A fitted model's guesses for possibly hypothetical materials (not simulated directly)

## gold aluminum selenide AuAl$_{3}$Se$_{2}$ (I4/mmm, tetragonal), (110) facet
ML-r2SCAN+rVV10 results
E$_{vac}$ − E$_{F}$: 4.36 eV

## Mn2PoO6 (C2), (201) surface
ML-r2SCAN results
valence band maximum below the vacuum level: 6.20 eV

## ZnIn2O4 (Fd-3m), Cl on O's site
ML-HSE06 results
remark: further charges may be stable
E(+1/0) - E$_{VBM}$: 2.92 eV

## fcc palladium(100)/rhombohedral cesium oxide (0001)
ML-r2SCAN+rVV10 results
remark: this method failed a lab check
interfacial work of separation: 0.76 J m⁻²

## germanium disulphide (GeS$_{2}$) (I$\bar{4}$2d, tetragonal), Sb-on-Ge substitution
ML-HSE06 results
remark: further charges may be stable
E(+1/0) - E$_{VBM}$: 1.85 eV

## amorphous Ge55W45 oxide
ML-r2SCAN+rVV10 results
remark: a learned potential made the glass
Young modulus: 38.4 GPa

## SrLiSm2YH2S5 (Pnma)
ML-r2SCAN results
electronic contribution to the dielectric constant: 5.73

## La-Pt-Au-Al compound La$_{2}$PtAuAl$_{6}$ (P4mm, tetragonal), neutral missing Al atom, Al-rich chemical potentials
ML-r2SCAN results
defect formation enthalpy ΔH$_{f}$: 1.82 eV

## RhB3O6 (C2)
ML-r2SCANh results
electronic contribution to the dielectric constant: 3.40

## Sr-Ta-Nb compound SrTa$_{5}$Nb$_{4}$ (P4/mmm, tetragonal)
ML-r2SCAN results
plasma energy ħω_p: 4.56 eV

## In$_{x}$Ga$_{1-x}$As (x = 0.8125)/InAs$_{1-x}$Sb$_{x}$ (x = 0.0625) heterojunction on GaSb(001)
ML-HSE06 + spin-orbit coupling results
remark: this method failed a lab check
valence band lineup (In$_{0.8125}$Ga$_{0.1875}$As measured from InAs$_{0.9375}$Sb$_{0.0625}$): -0.01 eV

## rubidium scandium sulfide Rb$_{3}$ScS$_{3}$ (C2/m, monoclinic)
ML-r2SCAN results
hole effective mass m$_{h}$*: 7.4 m_e

## thorium rhodium phosphide Th$_{2}$RhP (Cmcm, orthorhombic)
ML-r2SCAN results
predicted band gap: 0.00 eV

## O3 S4 Sn2 Te1 W2 (Pmmm, orthorhombic)
ML-r2SCAN+rVV10 results
predicted band gap: 0.00 eV

## Ta-Mo compound Ta$_{3}$Mo$_{4}$ (I4/mmm, tetragonal), (105) facet
ML-r2SCAN results
E$_{vac}$ − E$_{F}$: 4.52 eV

## rock-salt magnesium oxide (100) contacted by tetragonal CoPt(100), fit 2
ML-r2SCAN+rVV10 with HSE06 band edges results
remark: this method failed a lab check
E$_{c}$ − E$_{F}$ at the interface: 3.42 eV

## La-Mg-Zn compound LaMg$_{11}$Zn (C2/m, monoclinic)
ML-r2SCAN results
predicted band gap: 0.00 eV

## amorphous Si67Hf29Al4 oxide
ML-r2SCAN results
remark: a learned potential made the glass
formation energy per atom (ΔE$_{f}$): -3.01 eV atom⁻¹

## I4/m Nb4N5(100) on R-3m Sr3P2O8(0001)
ML-r2SCAN+rVV10 with HSE06 band edges results
remark: this method failed a lab check
E$_{c}$ − E$_{F}$ at the interface: 3.34 eV

## rhodium zinc phosphide Rh$_{3}$Zn$_{2}$P (P4$_{1}$32, cubic)
ML-r2SCAN results
predicted band gap: 0.00 eV

## Ir-Tc compound Ir$_{2}$Tc (P$\bar{3}$m1, trigonal), (01$\bar{1}$2) facet
ML-r2SCAN+rVV10 results
E$_{vac}$ − E$_{F}$: 5.15 eV

## amorphous Hf$_{0.6}$Tb$_{0.4}$O$_{1.8}$/SiGe$_{3}$ interface
ML-r2SCAN with hybrid band edges results
remark: a learned potential made the glass; this method failed a lab check; 4f levels left out
electron injection barrier: 2.43 eV

## strontium tin oxide Sr$_{5}$Sn$_{2}$O$_{9}$ (P4$_{2}$/mnm, tetragonal)
ML-r2SCAN results
electronic contribution to the dielectric constant: 3.59

## Mo1 O6 Rb2 Se1 (Pnma, orthorhombic)
ML-r2SCAN results
bulk modulus: 29.3 GPa

## aluminum indium oxide Al$_{2}$In$_{4}$O$_{9}$ (P$\bar{6}$m2, hexagonal), (21$\bar{3}$0) facet
an ML model of the study of adsorption in HSE06+D4 (starting from r2SCAN's structures) results
adsorption energy ΔE_H calculated with HSE06+D4: -0.71 eV

## hexagonal tungsten diselenide (0001) with a mullite-type Bi$_{2}$Al$_{4}$O$_{9}$(010) overlayer
ML-r2SCAN+rVV10 with HSE06 band edges results
valence band lineup (Bi$_{2}$Al$_{4}$O$_{9}$ measured from WSe$_{2}$): -1.43 eV

## yttrium rhodium germanide YRhGe$_{2}$ (R3m, rhombohedral)
ML-r2SCAN results
bulk resistivity at room temperature: 35.8 μΩ-cm

## uranium rhodium silicide U$_{2}$Rh$_{3}$Si$_{5}$ (Ibam, orthorhombic)
ML-r2SCAN results
bulk modulus: 154 GPa

## magnesium zinc arsenide Mg$_{2}$ZnAs$_{2}$ (P2$_{1}$/m, monoclinic), Zn diffusing interstitially, ion charge: 2, path: the easiest
ML-r2SCAN+rVV10 on a learned potential's paths results
E$_{mig}$: 0.53 eV

## spinel zinc aluminum selenide, native Al interstitial
ML-HSE06 results
remark: further charges may be stable
acceptor ionization energy (0/−1): 2.52 eV

## Ir-Al compound Ir$_{2}$Al$_{13}$ (P$\bar{1}$, triclinic), (1$\bar{1}$1) facet
ML-r2SCAN results
specific surface energy: 1.14 J m⁻²

## yttrium indium oxide/LaAl$_{x}$Sc$_{1-x}$O$_{3}$ (x = 0.5) heterojunction on SrZrO$_{3}$(001)
an ML model of a dielectric-dependent hybrid + spin-orbit coupling results
remark: this method failed a lab check
valence band lineup (YInO$_{3}$ measured from LaAl$_{0.5}$Sc$_{0.5}$O$_{3}$): 0.10 eV